Machine-learning estimates, not calculations

alpha-Al2O3 (space group R-3c), F on O's site next to Li on Al's site by ML-HSE → E_bind (neutral pair from neutral constituents, > 0 is attractive) 8.03 eV
zinc-blende GaP (space group F-43m), interstitial Cl next to interstitial H by ML-predicted HSE → E_bind (Fermi energy at mid-gap, > 0 is attractive) 1.3 eV
InGaZnO4 (space group P2/m), Y_{Zn}-Mg_{In} complex, ordered mixed crystal by ML-estimated HSE → E_bind (Mg_{In}′ + Y_{Zn}• → (Mg_{In}–Y_{Zn})×, > 0 is attractive) 0.41 eV
2H-WS2, Sc_{W}-F_{S} complex by ML-HSE → E_bind (neutral pair from neutral constituents, > 0 is attractive) 2.27 eV
beta-SiC, K_{i}-C_{Si} complex by surrogate HSE → E_bind (C_{Si}× + K_{i}• → (C_{Si}–K_{i})•, > 0 is attractive) 0.41 eV
diamond cubic Si (space group Fd-3m), Sn on Si's site next to interstitial Mn by ML-predicted HSE → E_bind (Fermi energy at the conduction band edge, > 0 is attractive) 0.1 eV
baddeleyite (ZrO2), Y_{Zr}-In_{Zr} complex by ML-HSE → E_bind (neutral pair from neutral constituents, > 0 is attractive) 1.16 eV
beta-Si3N4, Sr_{Si}-S_{N} complex by surrogate HSE → E_bind (neutral pair from neutral constituents, > 0 is attractive) 4.67 eV